Approximate values: calculated results with some random noise added.

With approximate HSE, the E_m (3D) for S_i diffusion in bixbyite scandium oxide (No. 206, q = -2) (remark: In r2SCAN a form with the displaced host atom further from the guest, or the host further rearranged, lies up to 1.1 eV below the lowest compact form) is about 1.6 eV.
With the approximate r²SCAN functional, the E_a for diffusion for the In–vacancy pair moving on the Ta sublattice in bcc tantalum (No. 229) works out to about 4.2 eV.
Within the approximate r²SCAN approximation, the band offset shift (Si0.5Ge0.5 − Si) for interstitial O at the Si0.5Ge0.5/Si(111) interface (areal density 0.65 × 10¹⁴ cm⁻²) (remark: the alloy is an ordered stand-in) takes the value 0.0 eV.
Note that the approximate r²SCAN+rVV10 with HSE06 band edges valence-band edge of the film above that of the substrate for Pnma Ca3AsN(100) on R-3m CuRhO2(10-14) is about 1.07 eV.
Approximate r²SCAN (VASP, relaxed) predicts the shift in the Schottky barrier for electrons for wide sample 4 of the Si/amorphous Ti0.50Si0.50 junction with Si replaced by P at site 8 of the film (coordination shell of 4 Ti and 5 Si) to be about 0.04 eV.
The entry for Au_i diffusion in diamond-cubic carbon (No. 227, q = -1) records the approximate HSE E_m (3D) as 7.89 eV.
